Approximate values from a learned model for materials that may not exist

Calculations on the barium palladium tin oxide Ba2PdSnO6 (No. 12) with ML-DFT (r2SCAN) yield a Young's modulus of 131 GPa.